Estimated by a model fitted to DFT

formula  space group  case  method  remark  result
SiC  -  P interstitial with charge -1, 3C  ML-HSE06  -  hopping barrier for long-range diffusion 1.67 eV
monoclinic HfO2  -  Ca on Hf's site next to P on O's site  estimated HSE06  -  reaction energy gain for Ca_Hf(0) + P_O(+5) → Ca_Hf–P_O(+5) 3.25 eV
diamond cubic Si  Fd-3m  nearest-neighbor pair of a Cr_i interstitial and a Ti atom occupying a Si site  ML-estimated HSE06  -  neutral-state association energy 0.33 eV
wurtzite GaN  -  Li in place of one Ga atom paired with an O interstitial  ML-estimated HSE06  shallow levels aren't counted  E_C − ε(0/-1) 2.05 eV